Estimates for ideal, clean interfaces

cubic ThP (100)/rhombohedral NaHF₂ (01-12) junction
functional: ML-r²SCAN+rVV10
remark: this method failed a lab check: work of separation
work of separation: 0.6 J/m2

hexagonal Ti (10-11)/rhombohedral B₆P (10-11) junction
functional: ML-r²SCAN+rVV10
remark: this method failed a lab check: work of separation
work of separation: 5.05 J/m2

trigonal Ta₂N (0001)/cubic CoSi₂ (110) junction
functional: ML-r²SCAN+rVV10
work of separation: 5.12 J/m2

tetragonal HfH₂ (101)/cubic Ba₂MgWO₆ (100) junction
functional: ML-r²SCAN+rVV10
remark: this method failed a lab check: work of separation
work of separation: 1.98 J/m2

cubic K₂SiF₆ (110)/monoclinic Bi₂In₄S₉ (001) junction
functional: ML-r²SCAN+rVV10
work of separation: 0.3 J/m2

I4/mmm HfH2(101) on Fm-3m ZrC(100)
functional: ML-r²SCAN+rVV10
work of separation: 2.1 J/m2

Sc(0001) on N-ended Ta2N(11−21) (ε-Fe2N structure)
functional: ML-r²SCAN+rVV10
remark: this method has passed no lab check, and failed one on pairs that react
work of separation: 3.73 J/m2

P-421c Pd4Se(110) on P63/mmc Dy(10-10)
functional: ML-r²SCAN+rVV10
work of separation: 4.24 J/m2

Pm-3m TiRe(110) on Pnma NaMgF3(001)
functional: ML-r²SCAN+rVV10
remark: this method failed a lab check: work of separation
work of separation: 0.95 J/m2

tetragonal Sn (100)/cubic CsAu (110) junction
functional: ML-r²SCAN+rVV10
remark: this method failed a lab check: work of separation
work of separation: 0.7 J/m2

tetragonal PbClF (001)/rhombohedral KErTe₂ (10-14) junction
functional: ML-r²SCAN+rVV10
work of separation: 0.35 J/m2

Co (0001) on a C (0001) (graphite type) substrate
functional: ML-r²SCAN+rVV10
remark: this method failed its lab check
work of separation: 0.3 J/m2

orthorhombic ScGe (111)/hexagonal YCu₅ (10-10) junction
functional: ML-r²SCAN+rVV10
work of separation: 2.28 J/m2

Pm-3m NdCd(110) on R-3m Sr3V2O8(0001)
functional: ML-r²SCAN+rVV10
remark: this method failed a lab check: work of separation
work of separation: 1.03 J/m2

Pnma Ni3B(011) on Cmcm ZrSi2(010)
functional: ML-r²SCAN+rVV10
work of separation: 4.5 J/m2

cubic LuMg (110)/cubic Dy₂O₃ (110) junction
functional: ML-r²SCAN+rVV10
remark: this method failed a lab check: work of separation
work of separation: 2 J/m2